Estimates for ideal, clean interfaces

When Fm-3m Au(100) on P-3m1 SrZn2P2(10-11) is calculated with ML-r2SCAN+rVV10 (remark: this method failed a lab check: work of separation), the work of separation is 1.3 J/m².
We ran ML-r2SCAN+rVV10 on the P4/mmm MnPt(101)/C2/c Ta2O5(100) interface (remark: this method failed a lab check: work of separation) and found that its work of separation is 1.3 J/m².
We ran ML-r2SCAN+rVV10 on the Cmcm Fe3Al2Si4(001)/Fm-3m Al(100) interface and found that its work of separation is 3 J/m².
We ran ML-r2SCAN+rVV10 on the P4/mbm Nb3B2(111)/P6_3/mmc PdTe(10-10) interface and found that its work of separation is 2.6 J/m².
When the Pm-3m TiRe(100)/R-3m Bi2Te3(0001) interface is calculated with ML-r2SCAN+rVV10 (remark: this method failed a lab check: work of separation), the work of separation is 2.5 J/m².
We ran ML-r2SCAN+rVV10 on CuAu(101) on top of TaN(11−20) (ε-TaN structure) (remark: this method has passed no lab check, and failed one on pairs that react) and found that its work of separation is 1.6 J/m².
We ran ML-r2SCAN+rVV10 on the I4/mmm Sr2TiO4(110)/C2/m AlWO4(20-1) interface and found that its work of separation is 1.6 J/m².
When the P2_13 RuSi(110)/I222 Ag2BaSnS4(001) interface is calculated with ML-r2SCAN+rVV10, the work of separation is 1.6 J/m².
When the Fm-3m Pt(111)/I4/mmm NbPd3(101) interface is calculated with ML-r2SCAN+rVV10, the work of separation is 5.7 J/m².
When Pm-3m NbIr3(100) on P-3m1 MgBr2(0001) is calculated with ML-r2SCAN+rVV10 (remark: this method failed a lab check: work of separation), the work of separation is 0.3 J/m².
We ran ML-r2SCAN+rVV10 on the I4_1/amd Sn(101)/Pnma TaVO5(100) interface (remark: this method failed a lab check: work of separation) and found that its work of separation is 0.4 J/m².
We ran ML-r2SCAN+rVV10 on the P6_3/mmc Hf(0001)/F-43m SiGe(110) interface (remark: this method failed a lab check: work of separation) and found that its work of separation is 3.5 J/m².
We ran ML-r2SCAN+rVV10 on P21/c La2SiO5(100) on I-42d CaGeN2(110) and found that its work of separation is 1.4 J/m².
We ran ML-r2SCAN+rVV10 on the Pnma CsPbBr3(010)/Fm-3m NaBr(100) interface and found that its work of separation is 0.4 J/m².
We ran ML-r2SCAN+rVV10 on the P6/mmm NbAu2(10-10)/Pnma CuSbS2(001) interface (remark: this method failed a lab check: work of separation) and found that its work of separation is 2.9 J/m².
We ran ML-r2SCAN+rVV10 on the P-62m Pd2Ge(10-10)/P4/mmm NbRu(111) interface and found that its work of separation is 3.9 J/m².
We ran ML-r2SCAN+rVV10 on the Fm-3m Rh2P(110)/Pm-3m LaAlO3(110) interface (remark: this method failed a lab check: work of separation) and found that its work of separation is 1.4 J/m².
We ran ML-r2SCAN+rVV10 on the Cmcm ZrSi2(010)/I-4 ZnGa2S4(100) interface (remark: this method failed a lab check: work of separation) and found that its work of separation is 1.8 J/m².
We ran ML-r2SCAN+rVV10 on Mg(0001) on Pd2Si(11−21) (Fe2P structure) (remark: this method has passed no lab check, and failed one on pairs that react) and found that its work of separation is 2.3 J/m².
We ran ML-r2SCAN+rVV10 on the I4_1/amd MoB(001)/P4/mmm FePt(001) interface and found that its work of separation is 5.4 J/m².
When the Cmcm HfSi2(010)/Pbca PdSe2(001) interface is calculated with ML-r2SCAN+rVV10 (remark: this method failed a lab check: work of separation), the work of separation is 1.9 J/m².
When Pb(001) on top of NbSi2(0001) (C40 type) is calculated with ML-r2SCAN+rVV10 (remark: this method has passed no lab check, and failed one on pairs that react), the work of separation is 1.6 J/m².
We ran ML-r2SCAN+rVV10 on the Pm-3n V3Ge(100)/I4_1/amd Mo2N(001) interface and found that its work of separation is 3.9 J/m².
When the Pm-3m Cu3Au(100)/Cmcm Pd3S(110) interface is calculated with ML-r2SCAN+rVV10, the work of separation is 3 J/m².